Approximate values from a learned model.

the As2 Ba4 O1 (103) surface in I4/mmm, tetragonal (from the bulk band edges) was studied in ML-HSE06, where its ionisation energy equals 2.0 eV.

Within ML-HSE06, the In1 Na3 O3 (010) surface in Pnma, orthorhombic (from the bulk band edges) is found to have an ionisation energy of 5.1 eV.

The (211) surface of La2Gd2Sc2Ge2O13 in Pmc21 (from the bulk band edges) was studied in ML-HSE06, where its ionisation energy equals 7.1 eV.

the Ga1 La3 Mn1 S7 (10-1) surface in P21, monoclinic (from the bulk band edges) was studied in ML-r2SCAN, where its ionisation energy equals 5.1 eV.

the Ca1 N2 Zr1 (0001) surface in R-3m, rhombohedral (from the bulk band edges) was studied in ML-r2SCAN, where its ionisation energy equals 1.8 eV.

Within ML-HSE06, the Ag1 Se2 Sm1 (112) surface in P21/c, monoclinic (from the bulk band edges) (remark: 4f levels left out) is found to have an ionisation energy of 5.5 eV.

the B2 Be1 C2 (102) surface in Pnnm, orthorhombic (from the bulk band edges) was studied in ML-HSE06, where its ionisation energy equals 5.4 eV.

the Cu1 La1 O2 (10-10) surface in P63/mmc, hexagonal (from the bulk band edges) was studied in ML-HSE06, where its ionisation energy equals 5.5 eV.

The (100) surface of AlAs3O8 in I-4 (from the bulk band edges) was studied in ML-HSE06, where its ionisation energy equals 9.4 eV.

Within ML-r2SCAN, the RbF·H2O (210) surface in Pnma, orthorhombic (from the bulk band edges) is found to have an ionisation energy of 6.8 eV.

The (100) surface of Ba2YCoO5 in P21/c (from the bulk band edges) was studied in ML-HSE06, where its ionisation energy equals 5.3 eV.

The (001) surface of LaV2Bi4As3O17 in P1 (from the bulk band edges) was studied in ML-r2SCAN, where its ionisation energy equals 5.3 eV.